Predictions of a model fitted to DFT for real and hypothetical materials (not first-principles results):

[ML-HSE06 with spin–orbit coupling] ZnO/Mg0.25Cd0.0625Zn0.6875O on Cd0.1875Zn0.8125O(0001) (remark: this method failed a lab check): electron barrier from the first layer into the second = 0.2 eV